Estimates for ideal, clean interfaces

{"formula": "film of TaRu(110) on PrMg2(100)", "xc": "ML-predicted r²SCAN+rVV10", "work of separation [J/m²]": 2.92}
{"formula": "film of GaAs(110) on RuAl2(001)", "xc": "ML-predicted r²SCAN+rVV10", "work of separation [J/m²]": 1.65}
{"formula": "Im-3m Ir3Ge7(100) on P63/mmc NbSe2(0001)", "xc": "ML-predicted r²SCAN+rVV10", "work of separation [J/m²]": 0.99}
{"formula": "Im-3m Cs(110) on I4/mmm HfH2(112)", "xc": "ML-predicted r²SCAN+rVV10", "work of separation [J/m²]": 0.62}
{"formula": "film of LaTe(100) on NbO(100)", "xc": "ML-predicted r²SCAN+rVV10", "work of separation [J/m²]": 1.47}
{"formula": "film of TiAl3(001) on Ag(111)", "xc": "ML-predicted r²SCAN+rVV10", "work of separation [J/m²]": 2.48}
{"formula": "film of PbClF(001) on OsP2(101)", "xc": "ML-predicted r²SCAN+rVV10", "work of separation [J/m²]": 0.78}
{"formula": "Fm-3m Mg2Sn(110) on Pna21 BeSiN2(010)", "xc": "ML-predicted r²SCAN+rVV10", "work of separation [J/m²]": 1.24}
{"formula": "film of GaSb(110) on Sr2In2O5(100)", "xc": "ML-predicted r²SCAN+rVV10", "work of separation [J/m²]": 1.81}
{"formula": "P-3m1 SiTe2(10-10) on Pnnm RuSb2(010)", "xc": "ML-predicted r²SCAN+rVV10", "remark": "this method failed a lab check: work of separation", "work of separation [J/m²]": 0.88}
{"formula": "Mo(110) bonded to TiSi2(001) (C49 type)", "xc": "ML-predicted r²SCAN+rVV10", "remark": "this method has passed no lab check, and failed one on pairs that react", "work of separation [J/m²]": 4.07}
{"formula": "I4/mcm Mo5Si3(101) on P63/mmc Zr(0001)", "xc": "ML-predicted r²SCAN+rVV10", "work of separation [J/m²]": 4.43}
{"formula": "film of Ti5Se4(100) on hexagonal MoS2(0001)", "xc": "ML-predicted r²SCAN+rVV10", "remark": "this method failed a lab check: work of separation", "work of separation [J/m²]": 0.3}
{"formula": "Pm-3m YZn(100) on Fm-3m ZrB12(100)", "xc": "ML-predicted r²SCAN+rVV10", "work of separation [J/m²]": 3.87}
{"formula": "film of VRh3(100) on Ta(100)", "xc": "ML-predicted r²SCAN+rVV10", "work of separation [J/m²]": 5.11}
{"formula": "film of IrO2(101) on Cr(110)", "xc": "ML-predicted r²SCAN+rVV10", "work of separation [J/m²]": 5.11}